Estimates, from a fitted model

Columns: ML-estimated band gap [eV]; ML-estimated Debye temperature Θ_D [K]; ML-estimated highest Γ-point phonon frequency [THz]
Si0.99Ga0.01S2 (P-3m1): 3.32 270 17.9
Pb3In6Mn5Se4S15: 1.65 210 9.72
Bi2CuCs4Cl12: 2.06 140 9.80
Ag2CS3: 2.62 180 35.7
GaSr3O4Br: 4.69 330 20.9
Pb0.87Sn0.13S: 0.60 200 4.19
platinic bromide: 1.27 130 7.51
AgGeS4Y: 2.61 260 12.3
Ag2CrCsS3: 1.32 170 12.3
YNaRb2Cl6: 6.77 210 8.59
LaMgAsO: 1.87 360 13.0
Si0.97Sn0.03Se2: 1.84 160 14.9
Li3NaBa2S5: 2.84 310 13.7
MgY2GeP4: 1.45 360 11.5
BaGeCuO3: 2.77 320 23.0
RbSb(PSe3)2: 2.12 160 13.2
CuCrTl2O4: 1.49 200 22.0
Ca0.72Pb0.28S: 2.43 310 8.27
C0.2Tc0.8I4: 1.08 100 14.2
Hg2GeSi0.9Sn0.1P4: 1.40 300 14.5
RbDyGeSe4 (P21): 2.20 170 8.63
PPt2C6Cl7O6: 2.96 150 58.0
Se0.92S0.08: 1.94 150 11.0
CrH7K2Mn (P3_121): 2.50 340 50.4